Surrogate-model predictions for known or invented materials.

At the ML-r²SCAN+rVV10 with HSE06 band edges level, TiN(001) on WO3(010) (monoclinic tungsten trioxide structure) shows an n-type barrier height of -0.1 eV.
According to ML-r²SCAN+rVV10 with HSE06 band edges, a Bi(0001) coating on Si-terminated La₂SiO₅(010) (X1 oxyorthosilicate type) has an n-type barrier height of 2.6 eV.
At the ML-r²SCAN+rVV10 with HSE06 band edges level, Ag(111) on B2O3(01−11) (trigonal boria structure) shows an n-type barrier height of 3.0 eV.
At the ML-r²SCAN+rVV10 with HSE06 band edges level, a Rh(111) coating on MgSiN₂(010) (β-NaFeO2 type) shows an n-type barrier height of 3.2 eV.
At the ML-r²SCAN+rVV10 with HSE06 band edges level, Bi(0001) on ZrO2(001) (tetragonal zirconia structure) shows an n-type barrier height of 1.3 eV.
At the ML-r²SCAN+rVV10 with HSE06 band edges level, a Pt₃Sn(111) coating on MgWO₄(010) (wolframite type) shows an n-type barrier height of 1.3 eV.
According to ML-r²SCAN+rVV10 with HSE06 band edges, a RuAl(110) coating on Si-terminated La₂SiO₅(010) (X1 oxyorthosilicate type) has an n-type barrier height of 2.2 eV.
According to ML-r²SCAN+rVV10 with HSE06 band edges, a TiN(001) coating on ZrO₂(101) (tetragonal zirconia structure) has an n-type barrier height of 1.1 eV.
According to ML-r²SCAN+rVV10 with HSE06 band edges, Ag(001) on SrSnO3(001) (orthorhombic perovskite structure) has an n-type barrier height of 0.4 eV.
At the ML-r²SCAN+rVV10 with HSE06 band edges level, a Sr(111) coating on Al₂O₃(0001) (corundum structure) shows an n-type barrier height of 2.8 eV.
At the ML-r²SCAN+rVV10 with HSE06 band edges level, a NiAl(110) coating on KMgF₃(110) (cubic perovskite type) shows an n-type barrier height of 3.1 eV.
At the ML-r²SCAN+rVV10 with HSE06 band edges level, a Co(0001) coating on ZnF₂(100) (rutile type) shows an n-type barrier height of 1.9 eV.
At the ML-r²SCAN+rVV10 with HSE06 band edges level, a Pd(001) coating on HfO₂(210) (polar orthorhombic hafnia structure) shows an n-type barrier height of 3.3 eV.
At the ML-r²SCAN+rVV10 with HSE06 band edges level, Fe(110) on KCl(001) (rock salt structure) shows an n-type barrier height of 2.3 eV.
According to ML-r²SCAN+rVV10 with HSE06 band edges, a Bi(0001) coating on LaAlO₃(112̄0) (rhombohedral perovskite type) has an n-type barrier height of 1.8 eV.
At the ML-r²SCAN+rVV10 with HSE06 band edges level, Pb(111) on LaAlO3(10−10) (rhombohedral perovskite structure) shows an n-type barrier height of 1.6 eV.
At the ML-r²SCAN+rVV10 with HSE06 band edges level, Mo(110) on AlPO4(10−12) (berlinite structure) shows an n-type barrier height of 2.8 eV.
At the ML-r²SCAN+rVV10 with HSE06 band edges level, a CuAu(101) coating on Al₂O₃(100) (β-gallia structure) shows an n-type barrier height of 3.1 eV.
At the ML-r²SCAN+rVV10 with HSE06 band edges level, a Ru(0001) coating on HfSiO₄(100) (zircon type) shows an n-type barrier height of 2.9 eV.
According to ML-r²SCAN+rVV10 with HSE06 band edges, a Re(0001) coating on ZnTiO₃(101̄4) (ilmenite type) has an n-type barrier height of 1.4 eV.
According to ML-r²SCAN+rVV10 with HSE06 band edges, an Au(111) coating on SrMoO₄(112) (scheelite type) has an n-type barrier height of 1.9 eV.
According to ML-r²SCAN+rVV10 with HSE06 band edges, Sc(0001) on La2O3(0001) (A-type sesquioxide structure) has an n-type barrier height of 0.8 eV.
According to ML-r²SCAN+rVV10 with HSE06 band edges, an Ir(111) coating on Li₂SiO₃(100) (lithium metasilicate type) has an n-type barrier height of 4.3 eV.
According to ML-r²SCAN+rVV10 with HSE06 band edges, Pd(111) on BaWO4(001) (scheelite structure) has an n-type barrier height of 2.7 eV.
At the ML-r²SCAN+rVV10 with HSE06 band edges level, a Zn(0001) coating on YVO₄(100) (zircon type) shows an n-type barrier height of 0.3 eV.
At the ML-r²SCAN+rVV10 with HSE06 band edges level, a V(110) coating on SiO₂(101) (α-cristobalite structure) shows an n-type barrier height of 3.2 eV.
According to ML-r²SCAN+rVV10 with HSE06 band edges, a CuAu(101) coating on BaO-terminated BaZrO₃(001) (cubic perovskite type) has an n-type barrier height of 2.3 eV.
According to ML-r²SCAN+rVV10 with HSE06 band edges, an AgMg(110) coating on BaO(110) (rock salt type) has an n-type barrier height of 0.4 eV.
According to ML-r²SCAN+rVV10 with HSE06 band edges, a Ni(001) coating on ZnO(101̄0) (wurtzite type) has an n-type barrier height of 0.2 eV.
According to ML-r²SCAN+rVV10 with HSE06 band edges, Ce(111) on CaTiO3(100) (orthorhombic perovskite structure) has an n-type barrier height of 0.0 eV.
According to ML-r²SCAN+rVV10 with HSE06 band edges, a Ru(0001) coating on NaTaO₃(010) (orthorhombic perovskite type) has an n-type barrier height of 0.5 eV.
At the ML-r²SCAN+rVV10 with HSE06 band edges level, Sb(0001) on Y2SiO5(−111) (X2 oxyorthosilicate structure) shows an n-type barrier height of 3.5 eV.